Estimated by a model fitted to DFT

{"compound": "monoclinic hafnium dioxide", "space_group": "No. 14", "system": "Co–C defect pair (Co_i–C_O)", "method": "ML-estimated DFT-HSE06", "remark": "shallow levels aren't counted", "triple acceptor level (2−/3−) below Ec [eV]": 0.21}